Properties predicted by machine learning for materials that may not exist.

Sb2Te3 (Pmma) was studied in ML-DFT (r2SCAN), where its bulk modulus B equals 18.3 GPa. Within ML-PBEsol+U, TiVO4 (P-1, #2) is found to have a static dielectric constant ε0 of 31.3.